Estimated by a model fitted to DFT

{"formula": "HfMo2(110) with an IrO2(101) overlayer", "xc": "ML-r²SCAN+rVV10", "ideal work of separation [J m⁻²]": 5.1}
{"formula": "Bi2Ir2O7(100) with a Mo3Ge(110) overlayer", "xc": "ML-r²SCAN+rVV10", "ideal work of separation [J m⁻²]": 3.78}
{"formula": "Mo5Si3(101) with a Fe3Al2Si4(010) overlayer", "xc": "ML-r²SCAN+rVV10", "ideal work of separation [J m⁻²]": 3.76}
{"formula": "rhombohedral Ga2O3(01-12) with a NiAs(10-10) overlayer", "xc": "ML-r²SCAN+rVV10", "remark": "this method failed a lab check: work of separation", "ideal work of separation [J m⁻²]": 0.67}